Properties predicted by machine learning for known or invented materials.

With ML-DFT (r2SCAN), we obtain for La0.82Al0.18O1.5 glass (remark: a learned potential made the glass) a DC dielectric constant of 23.9.
Calculations on KBr(100) on top of Ba2SnO4(001) with ML-r2SCAN+rVV10 (remark: this method failed a lab check) yield a W_sep of 0.36 J/m².
With ML-r2SCAN+rVV10, we obtain for amorphous Te73Ca27 oxynitride with 13% N (remark: a learned potential made the glass) a Young's modulus of 42.9 GPa.
With ML-DFT (r2SCAN), we obtain for BaSb2Ga4O12 (C2/c) (remark: without LO-TO splitting) an ω_max(Γ) of 819 cm⁻¹.
With ML-DD-RSH-CAM, we obtain for Al replacing Ti (Al_Ti) in titanium(IV) oxide (P4_2/mnm) (remark: further charges may be stable) an acceptor level (0/−) above Ev of 0.79 eV.
With ML-r2SCAN+rVV10, we obtain for the PdSi(011)/NiAl(110) interface (remark: this method failed a lab check) a W_sep of 2.59 J/m².
Calculations on Be4B6O12S (I-43m) with ML-DFT (r2SCAN) yield a static k value of 6.7.
With ML-DFT (r2SCAN), we obtain for PtGaAl (F-43m) a bare plasma frequency ωpl of 8.54 eV.
Calculations on PbCu7W8O32 (C2) with ML-r2SCAN+U yield an estimated energy gap of 1.25 eV.
With ML-DFT (r2SCAN), we obtain for a neutral S vacancy (V_S) in barium copper sulfide BaCuS2 (P4/nmm) (under sulfur-rich conditions) an energy of formation of 0.66 eV.
With ML-r2SCAN+rVV10 with HSE06 band edges, we obtain for a film of Au(111) on GdNbO4(22-1), lattice match 3 (remark: this method failed a lab check; 4f levels left out) a Schottky barrier to the conduction band of 2.06 eV.
With ML-DFT (r2SCAN), we obtain for Sc and Si on each other's sites in SrScSi4P7 (P63mc) (charge: 0) an E_f (close antisite pair) of 2.45 eV.
With ML-HSE06 with spin–orbit coupling, we obtain for Si0.0625Ge0.9375/Si0.6875Ge0.1875Sn0.125 on Si0.53125Ge0.46875(001) (remark: this method failed a lab check) a valence band offset ΔEv (positive if lower in Si0.6875Ge0.1875Sn0.125) of 0.34 eV.
With ML-DFT (r2SCAN), we obtain for the Pd-Al compound Pd3Al (Pm-3m) a K0 of 179 GPa.
Calculations on the Ge/ZnSe0.625S0.375 interface, strained to Si0.5Ge0.5 (110) with ML-HSE06 with spin–orbit coupling (remark: this method failed a lab check) yield a conduction band offset ΔEc (positive if lower in Ge) of 0.05 eV.
Calculations on the tetragonal zirconia-structured ZrO2(001)/CuZn(110) interface with ML-r2SCAN+rVV10 (remark: this method failed a lab check) yield a W_sep of 0.77 J/m².